Estimated by a model fitted to DFT

At the estimated r²SCAN+rVV10 level, orthorhombic CoGe2(111) covered by rhombohedral LaCuO3(01-12) shows a work of separation of 3.06 J/m^2.
At the estimated r²SCAN+rVV10 level, rock salt-structured TaN(110) covered by Sr(111) (remark: this method has passed no lab check, and failed one on pairs that react) shows a work of separation of 2.54 J/m^2.
According to estimated r²SCAN+rVV10, tetragonal BaHI(001) covered by L12 Ni3Si(100) (remark: this method failed a lab check: work of separation) has a work of separation of 0.92 J/m^2.
According to estimated r²SCAN+rVV10, hexagonal Zn(0001) covered by monoclinic HfTe3(001) has a work of separation of 0.59 J/m^2.
According to estimated r²SCAN+rVV10, cubic PbTiO3(100) covered by L12 NbRh3(110) (remark: this method failed a lab check: work of separation) has a work of separation of 2.51 J/m^2.
According to estimated r²SCAN+rVV10, cubic KCl(100) covered by hexagonal Pt2Ge(10-10) (remark: this method failed a lab check: work of separation) has a work of separation of 0.35 J/m^2.
At the estimated r²SCAN+rVV10 level, WC-type MoP(0001) covered by cubic CoSi2(111) shows a work of separation of 4.68 J/m^2.
According to estimated r²SCAN+rVV10, fcc Rh(100) covered by cubic AuZn(110) has a work of separation of 4.29 J/m^2.
According to estimated r²SCAN+rVV10, cubic PtP2(100) covered by cubic VN(100) (remark: this method failed a lab check: work of separation) has a work of separation of 2.03 J/m^2.
At the estimated r²SCAN+rVV10 level, cubic Mo3Si(110) covered by cubic CoSi(110) shows a work of separation of 4.76 J/m^2.
At the estimated r²SCAN+rVV10 level, rhombohedral KBrO3(11-20) covered by orthorhombic PdSi(101) (remark: this method failed a lab check: work of separation) shows a work of separation of 1.16 J/m^2.
According to estimated r²SCAN+rVV10, Cmcm TlI(111) on Pnnm FeAs2(010) has a work of separation of 0.48 J/m^2.
According to estimated r²SCAN+rVV10, Fm-3m HoS(100) on I4mm BaSrTi2O6(110) [perovskite (100)] (remark: this method failed a lab check: work of separation) has a work of separation of 2.63 J/m^2.
At the estimated r²SCAN+rVV10 level, tetragonal AlInAs2(001) [zincblende (100)] covered by cubic ScSb(100) (remark: this method failed a lab check: work of separation) shows a work of separation of 1.19 J/m^2.
At the estimated r²SCAN+rVV10 level, R-3c Al2O3(0001) on C2/c Nb2O5(100) shows a work of separation of 1.14 J/m^2.
According to estimated r²SCAN+rVV10, SnSe(010) (Cmcm) covered by trigonal CaMg2As2(10-11) has a work of separation of 0.55 J/m^2.